Surrogate-model predictions

When Fd-3m Si(100) on P4/nmm LaCuOS(102) is calculated with surrogate r2SCAN+rVV10, the ideal work of separation is 1.3 J/m^2.
When the YGe3 (010)/Na2O (111) interface is calculated with surrogate r2SCAN+rVV10 (remark: this method failed a lab check: work of separation), the ideal work of separation is 0.7 J/m^2.
When Pm-3m TmAu(100) on Pnma SrRuO3(010) is calculated with surrogate r2SCAN+rVV10, the ideal work of separation is 4.9 J/m^2.
When the ScB2 (0001)/TlBiTe2 (0001) interface is calculated with surrogate r2SCAN+rVV10 (remark: this method failed a lab check: work of separation), the ideal work of separation is 1.8 J/m^2.
We ran surrogate r2SCAN+rVV10 on Im-3m Li(110) on P63/mmc InSe(0001) (remark: this method failed a lab check: work of separation) and found that its ideal work of separation is 1.1 J/m^2.
We ran surrogate r2SCAN+rVV10 on the NaCl (100)/AuI (001) interface and found that its ideal work of separation is 0.2 J/m^2.
We ran surrogate r2SCAN+rVV10 on the Ba3GeO (010)/hexagonal GaN (11-20) interface and found that its ideal work of separation is 1.1 J/m^2.
When the TaC (100)/Rb2PtS2 (011) interface is calculated with surrogate r2SCAN+rVV10 (remark: this method failed a lab check: work of separation), the ideal work of separation is 0.5 J/m^2.
We ran surrogate r2SCAN+rVV10 on P63/mcm Ti5Si3(10-11) on P63/mmc Hf3Al3C5(0001) and found that its ideal work of separation is 3 J/m^2.
We ran surrogate r2SCAN+rVV10 on the CuTe (001)/PdGe (111) interface and found that its ideal work of separation is 0.9 J/m^2.
When the Rb2SnCl6 (100)/t-HfO2 (001) interface is calculated with surrogate r2SCAN+rVV10, the ideal work of separation is 0.3 J/m^2.
When the Ir (111)/InP (111)A interface is calculated with surrogate r2SCAN+rVV10 (remark: this method failed a lab check: work of separation), the ideal work of separation is 3.4 J/m^2.